Estimates, from a fitted model

Columns: ML-estimated highest zone-centre phonon frequency [cm⁻¹]; ML-estimated formation enthalpy [eV/at.]
O₄RbTa (P2₁/c, no. 14) 980 -2.29
Rb2V3O8 990 -2.47
In₂Mo₃O₁₂ 990 -1.93
Al₀.₀₀₉₃Cd₂.₁₅In₀.₉₂₀₇Cu₀.₉₃Se₄ 240 -0.61
Mn₀.₀₁₈₄Fe₀.₉₀₁₆Nb₂O₄ (Fd3̄m, no. 227) 710 -2.41
ordered Mg₀.₅Zn₁.₅O₃ (Cmmm, no. 65) 780 -1.63
KFe(SeO4)2 950 -1.21
LuCo0.3Ni0.7O2.968 630 -2.55